These notes report only estimates from a machine-learned model of what the named methods would give, not calculations or measurements. Some random noise has been added.

The ML-predicted r²SCAN+rVV10 number for the relaxed work of separation (cost per unit area of detaching the film, with the impurity on the more favourable face) of magnesium (0001)/titanium monoboride (210) with 6.4 atoms of C per square nanometre between film and substrate (remark: this method has passed no lab check, and failed one on pairs that react) is about 2.1 J/m^2.
Q: What is the ML-predicted r²SCAN+rVV10 relaxed separation work for lanthanum (111) on titanium nitride (001) with 9.0 B atoms per square nanometre between them (remark: this method has passed no lab check, and failed one on pairs that react)? A: about 2.26 J/m^2.
Note that the ML-predicted r²SCAN+rVV10 impurity-modified work of separation for molybdenum (110) deposited over H at 0.88 monolayer coverage on N-terminated ditantalum nitride (11-21) (remark: this method has passed no lab check, and failed one on pairs that react) is about 2.2 J/m^2.
The relaxed adhesion energy (work per area to split the interface, minimized over which surface keeps the impurity) for β-silicon nitride-type silicon nitride (10-10) covered first with 0.14 ML of N and then with palladium (111) (remark: not checked against measurements), according to ML-predicted r2SCAN, is 1.8 J/m^2.
Here the relaxed work of separation for iridium (001)/iridium oxide (101) with 1.2e15 atoms/cm² of C between film and substrate (remark: not checked against measurements) is given by ML-predicted r2SCAN as 2.3 J/m^2.
Next is the CuAu (101)/tungsten dioxide (100) interface after the addition of H at a coverage of 1/3 ML (remark: this method has passed no lab check, and failed one on pairs that react), where ML-predicted r²SCAN+rVV10 puts the work of adhesion (energy per area to part the interface into relaxed surfaces, leaving the impurity where the energy is lower) at 1.3 J/m^2.
Turning to copper (111) on Al-terminated Nb2AlC (0001) with 0.62 ML of F trapped beneath the film (remark: not checked against measurements), the ML-predicted r2SCAN work of separation (relaxed, with the impurity staying on whichever surface gives the lower energy) amounts to 0.3 J/m^2.
For a film of platinum (001) on iridium oxide (100) with F impurities at 1.3e15 cm⁻² at the interface (remark: not checked against measurements), the relaxed separation work at the ML-predicted r2SCAN level of theory is about 1.6 J/m^2.
Our ML-predicted r²SCAN+rVV10 estimate of the relaxed separation work for the niobium (110)/lanthanum oxychloride (001) junction incorporating a sheet density of 5.9e14 F atoms per cm² (remark: this method failed a lab check: a work of adhesion's change between two substrates) is about 0.8 J/m^2.
ML-predicted r²SCAN+rVV10 predicts the relaxed adhesion energy (work per area to split the interface, minimized over which surface keeps the impurity) for the silver (111)-on-SrO-terminated strontium titanate (001) interface carrying F at 7.7 atoms per nm² (remark: this method failed a lab check: a work of adhesion's change between two substrates) to be about 1.5 J/m^2.
ML-predicted r²SCAN+rVV10 | iridium (111) on ruthenium diboride (110) with Zr at a coverage of 1/4 ML between them (remark: this method has passed no lab check, and failed one on pairs that react) | relaxed work of separation (impurity left on the energetically preferred surface) | about 3.7 J/m^2
Method: ML-predicted r2SCAN; property: relaxed separation energy per unit area; structure: the titanium aluminide (101)/polar orthorhombic hafnia-type zirconia (210) boundary decorated with O at a dose of 1.2e15 cm^-2 (remark: not checked against measurements); value: 1.0 J/m^2.
The ML-predicted r2SCAN functional places the relaxed separation energy per unit area for nickel (001) deposited over 6.7e14 atoms/cm² of N on N-terminated ε-TaN-type tantalum nitride (11-21) (remark: not checked against measurements) at about 1.32 J/m^2.
If you need the work of separation for strontium molybdate (112) coated with platinum (001), with 12.1 atoms of B per square nanometre at the boundary (remark: this method failed a lab check: a work of adhesion's change between two substrates), ML-predicted r²SCAN+rVV10 gives 1.1 J/m^2.
The ML-predicted r2SCAN data give the work of adhesion (energy per area to part the interface into relaxed surfaces, leaving the impurity where the energy is lower) for nickel (001)/Ta-terminated ε-TaN-type tantalum nitride (0001) with Mn at an areal density of 9.6 nm^-2 between film and substrate (remark: not checked against measurements) as 5.3 J/m^2.
The relaxed work of separation that ML-predicted r2SCAN assigns to gold (001) bonded to palladium silicide (11-21) with 2.8 atoms of F per square nanometre in between (remark: not checked against measurements) is 1.2 J/m^2.
The predicted work of adhesion (energy per area to part the interface into relaxed surfaces, leaving the impurity where the energy is lower) for the rhodium (001)/O-terminated PdCoO2 (0001) boundary decorated with 8.5 atoms/nm² of C (remark: not checked against measurements), using ML-predicted r2SCAN, is 1.5 J/m^2.
In this work, the relaxed work of separation for TiSi-terminated pentatitanium trisilicide (0001) covered first with B impurities at 6.3e14 cm⁻² and then with copper (111) (remark: not checked against measurements) at the ML-predicted r2SCAN level is 2.7 J/m^2.
